Machine-learning estimates, not calculations

LaMg$_3$ (110) [Fm$\bar{3}$m]/tantalum oxynitride (100) [P2$_1$/c] interface by surrogate r2SCAN+rVV10 (remark: this method failed a lab check: work of separation) => work of separation 2.02 J/m²
gold (100) [Fm$\bar{3}$m]/CaTi$_2$O$_4$ (010) [Cmcm] interface by surrogate r2SCAN+rVV10 => work of separation 2.08 J/m²
CoPt (001) [P4/mmm]/tungsten disulfide (0001) [P6$_3$/mmc] interface by surrogate r2SCAN+rVV10 (remark: this method failed a lab check: work of separation) => work of separation 1.61 J/m²
tantalum disulfide (0001) [P6$_3$/mmc]/LaPd$_3$ (100) [Pm$\bar{3}$m] interface by surrogate r2SCAN+rVV10 => work of separation 2.09 J/m²